These calculated values have been blurred a little, so none is exact.

With approximate r2SCAN+rVV10 with HSE06 band edges, the conduction band step from SnO to ZnS for cubic ZnS(100)/SnO(001) is 2.5 eV.
Q: What is the approximate r2SCAN+rVV10 work of separation W_sep for the Ta2MoS6 bilayer (remark: this method failed a lab check: work of separation)? A: 0.36 J/m2.
For PbI2/PtSSe bilayer, the conduction band step from PtSSe to PbI2 at the approximate r2SCAN+rVV10 with HSE06 band edges level of theory is about -0.22 eV.
This section concerns diffusion of the Cr_Ti-V_Ti complex in TiSi2 (Fddd, orthorhombic, C54), whose migration barrier height along [0 1 1] in approximate r2SCAN is 4.2 eV.
Based on approximate r2SCAN, the migration barrier for 3D percolation for migration of the In interstitial in MgO (1+ charge state) is estimated at about 1.31 eV.
For diffusion of the Si_Al-V_Al complex in AlAs (2- charge state), the approximate r2SCAN highest saddle-point energy for solute jumps is 2.23 eV.
In the approximate r2SCAN description of C migration by the interstitial mechanism in Y3Al5O12 (Ia-3d, garnet, charge +4), the migration barrier for 3D percolation is about 2.32 eV.
Turning to MoSSe/MoSeTe bilayer (remark: this method failed a lab check: barrier for holes), the approximate r2SCAN+rVV10 with HSE06 band edges valence band step from MoSSe to MoSeTe amounts to 0.55 eV.
Modelling a substitutional C dopant paired with a substitutional Si dopant in Ge with approximate r2SCAN, one finds that the binding energy E_b for C_Ge^0 + Si_Ge^0 → (C_Ge–Si_Ge)^0 (positive means attraction) is about -0.1 eV.
Q: What is the approximate r2SCAN segregation energy from bulk GaN for a substitutional Sn impurity (Ga or In site) at the In0.25Ga0.75N/GaN(0001) interface (2.85·10¹⁴ at./cm²)? A: about -0.25 eV.
With exchange and correlation described by approximate r2SCAN+rVV10 with HSE06 band edges, the conduction band step from Ba2TiO4 to ZnS for cubic ZnS(110)/Ba2TiO4(10-1) is about -1.34 eV.
When Al on Si's site next to F on C's site in 4H-SiC (P63mc) is treated with approximate HSE06, the metastable donor ionization energy (0/+1) is 1.7 eV.
Turning to Sn replacing Hf paired with Ta replacing Hf in monoclinic HfO2 (P21/c, monoclinic) (remark: some electrons of Sn_Hf–Ta_Hf(-3) may be the host's own), the approximate HSE06 binding energy E_b for Sn_Hf^-2 + Ta_Hf^-1 → (Sn_Hf–Ta_Hf)^-3 (positive means attraction) amounts to about 0.57 eV.
The approximate HSE06 binding energy E_b for Fermi energy at the conduction band edge (positive means attraction) for C on As's site next to C on As's site in CuAu-I ordered InGaAs2 (P-4m2, an ordered alloy) is about -0.4 eV.
